Machine-learning estimates, not calculations

ML-estimated r2SCAN+rVV10 predicts that the Zr (0001)/orthorhombic perovskite-structured YAlO3 (010) interface (remark: this method failed a lab check: a work of adhesion's change between two substrates) has a work of separation W_sep of 3.09 J/m2.
ML-estimated r2SCAN+rVV10 gives orthorhombic Ca2SnO4 (101)/cubic CdF2 (110) a work of separation W_sep of 1.31 J/m2.
ML-estimated r2SCAN+rVV10 gives hexagonal Zr5Si3 (10-10)/rhombohedral InF3 (01-12) (remark: this method failed a lab check: work of separation) a work of separation W_sep of 3.6 J/m2.
ML-estimated r2SCAN+rVV10 predicts that cubic C (100)/monoclinic TiS3 (001) has a work of separation W_sep of 1.02 J/m2.